Task: estimate the ML-DFT (r2SCAN) result for (Ac,Nb)Ox-inserted amorphous SiO2/HfO2 (inserted cations: 75% Ac, 25% Nb) (remark: a learned potential made the glass; this method failed a lab check; the HfO2 is largely crystalline).
Answer: shift in threshold voltage -0.502 V

Task: estimate the ML-DFT (r2SCAN) result for (Ho,V)Ox-inserted amorphous SiO2/HfO2 (inserted cations: 75% Ho, 25% V) (remark: a learned potential made the glass; this method failed a lab check; the HfO2 is largely crystalline).
Answer: shift in threshold voltage -0.262 V

Q: What does ML-DFT (r2SCAN) give for amorphous SiO2/HfO2 with an oxide layer of 75% P and 25% U (remark: a learned potential made the glass; this method failed a lab check; the HfO2 is largely crystalline)?
A: The shift in threshold voltage is -0.533 V.

Task: estimate the ML-DFT (r2SCAN) result for (Ra,La)Ox-inserted amorphous SiO2/HfO2 (inserted cations: 75% Ra, 25% La) (remark: a learned potential made the glass; this method failed a lab check; the HfO2 is largely crystalline).
Answer: shift in threshold voltage -1.025 V

Task: estimate the ML-DFT (r2SCAN) result for (Sr,Ag)Ox-inserted amorphous SiO2/HfO2 (inserted cations: 75% Sr, 25% Ag) (remark: a learned potential made the glass; this method failed a lab check; the HfO2 is largely crystalline).
Answer: shift in threshold voltage -1.247 V

Task: estimate the ML-DFT (r2SCAN) result for (V,Cs)Ox-inserted amorphous SiO2/HfO2 (inserted cations: 75% V, 25% Cs) (remark: a learned potential made the glass; this method failed a lab check; the HfO2 is largely crystalline).
Answer: shift in threshold voltage -0.878 V

Q: What does ML-DFT (r2SCAN) give for (Ge,Sr)Ox-inserted amorphous SiO2/HfO2 (inserted cations: 50% Ge, 50% Sr) (remark: a learned potential made the glass; this method failed a lab check; the HfO2 is largely crystalline)?
A: The shift in threshold voltage is -0.633 V.

Task: estimate the ML-DFT (r2SCAN) result for amorphous SiO2/HfO2 with an oxide layer of 75% W and 25% Cs (remark: a learned potential made the glass; this method failed a lab check; the HfO2 is largely crystalline).
Answer: shift in threshold voltage -0.861 V

Task: estimate the ML-DFT (r2SCAN) result for amorphous SiO2/HfO2 with an oxide layer of 50% Ge and 50% Sc (remark: a learned potential made the glass; this method failed a lab check; the HfO2 is largely crystalline).
Answer: shift in threshold voltage -0.090 V

Q: What does ML-DFT (r2SCAN) give for amorphous SiO2/HfO2 with an oxide layer of 50% Ac and 50% V (remark: a learned potential made the glass; this method failed a lab check; the HfO2 is largely crystalline)?
A: The shift in threshold voltage is -0.407 V.

Task: estimate the ML-DFT (r2SCAN) result for (Gd,Y)Ox-inserted amorphous SiO2/HfO2 (inserted cations: 50% Gd, 50% Y) (remark: a learned potential made the glass; this method failed a lab check; the HfO2 is largely crystalline).
Answer: shift in threshold voltage -0.425 V

Q: What does ML-DFT (r2SCAN) give for (B,Be)Ox-inserted amorphous SiO2/HfO2 (inserted cations: 75% B, 25% Be) (remark: a learned potential made the glass; this method failed a lab check; the HfO2 is largely crystalline)?
A: The shift in threshold voltage is -0.054 V.

Q: What does ML-DFT (r2SCAN) give for amorphous SiO2/HfO2 with an oxide layer of Th, at 3.6×10¹⁴ cations/cm² (remark: a learned potential made the glass; this method failed a lab check; the HfO2 is largely crystalline)?
A: The shift in threshold voltage is -0.413 V.

Task: estimate the ML-DFT (r2SCAN) result for the amorphous SiO2/HfO2 interface with 10.9×10¹⁴ cations per cm² (50% Ge, 50% Na) added as an oxide layer (remark: a learned potential made the glass; this method failed a lab check; the HfO2 is largely crystalline).
Answer: shift in threshold voltage -0.867 V

Task: estimate the ML-DFT (r2SCAN) result for (W,Sn)Ox-inserted amorphous SiO2/HfO2 (inserted cations: 75% W, 25% Sn) (remark: a learned potential made the glass; this method failed a lab check; the HfO2 is largely crystalline).
Answer: shift in threshold voltage -0.245 V

Task: estimate the ML-DFT (r2SCAN) result for (Nb,Sn)Ox-inserted amorphous SiO2/HfO2 (inserted cations: 50% Nb, 50% Sn) (remark: a learned potential made the glass; this method failed a lab check; the HfO2 is largely crystalline).
Answer: shift in threshold voltage -0.159 V